{"formula": "CaPd₄Al₈", "sg": "I4/mmm, tetragonal", "xc": "ML-r²SCAN", "single-crystal elastic constant C11 [GPa]": 239}
{"formula": "AuRhGe", "sg": "Pnma", "xc": "ML-r²SCAN", "single-crystal elastic constant C11 [GPa]": 210}
{"formula": "BaAlUO₅", "sg": "C2/c, monoclinic", "xc": "ML-r2SCAN+U", "single-crystal elastic constant C11 [GPa]": 172}
{"formula": "MgRh₃N", "sg": "Pm3̄m, cubic", "xc": "ML-r²SCAN", "single-crystal elastic constant C11 [GPa]": 359}
{"formula": "Y₈C₃Cu₄S", "sg": "R3̄m, rhombohedral", "xc": "ML-r²SCAN", "single-crystal elastic constant C11 [GPa]": 142}
{"formula": "NiAl₂F₈", "sg": "C2/c, monoclinic", "xc": "ML-r2SCAN+U+rVV10", "single-crystal elastic constant C11 [GPa]": 140}
{"formula": "AgInLa₄S₈", "sg": "F4̄3m, cubic", "xc": "ML-r²SCAN", "single-crystal elastic constant C11 [GPa]": 78}
{"formula": "Cs₂InAsS", "sg": "P2₁/m, monoclinic", "xc": "ML-r2SCAN+rVV10", "single-crystal elastic constant C11 [GPa]": 30}
{"formula": "Y₃SiS₂", "sg": "Immm, orthorhombic", "xc": "ML-r²SCAN", "single-crystal elastic constant C11 [GPa]": 178}
{"formula": "Mn₂ZnSiGePt", "sg": "P3̄m1, trigonal", "xc": "ML-r²SCAN", "single-crystal elastic constant C11 [GPa]": 209}
{"formula": "CaCo2Cu2As3", "sg": "P-3m1", "xc": "ML-r²SCAN", "single-crystal elastic constant C11 [GPa]": 187}
{"formula": "Ba2Zr5O9", "sg": "P4/mmm", "xc": "ML-r²SCAN", "single-crystal elastic constant C11 [GPa]": 350}
{"formula": "CsTa₃Se₆", "sg": "P6̄2m, hexagonal", "xc": "ML-r²SCAN", "single-crystal elastic constant C11 [GPa]": 102}
{"formula": "NiHPO₄", "sg": "R3̄, rhombohedral", "xc": "ML-r²SCAN", "single-crystal elastic constant C11 [GPa]": 181}
{"formula": "V₄Ga₂HN", "sg": "P3̄m1, trigonal", "xc": "ML-r²SCAN", "single-crystal elastic constant C11 [GPa]": 286}
{"formula": "Er₂ZnAl₃", "sg": "P6₃/mmc, hexagonal", "xc": "ML-r²SCAN", "single-crystal elastic constant C11 [GPa]": 173}